Within ML-r2SCAN, Cs3RbNa4Nb4O4F20 (P-1) is found to have an ion-clamped dielectric constant of 2.22.
PtW23N48 (P1) was studied in ML-HSE06, where its predicted E_g equals 0.75 eV.
Within ML-r2SCAN+rVV10, glassy SiPSe (atomic ratio Si:P:Se = 45:9:46) (remark: a learned potential made the glass) is found to have a density (d) of 3.19 g cm⁻³.
Within ML-HSE06, amorphous Ga52Ge30La18 oxide (remark: a learned potential made the glass) is found to have a predicted electronic gap counting tail states of 4.60 eV.